Estimates for ideal, clean interfaces

crystal, method, remark, work of separation [J/m²]
Ca (001)/Mo-ended Mo2B (001) interface, surrogate r²SCAN+rVV10, "this method has passed no lab check, and failed one on pairs that react", 2.29
Si (110) covered by Cd (0001), surrogate r²SCAN+rVV10, this method failed a lab check: work of separation, 1.44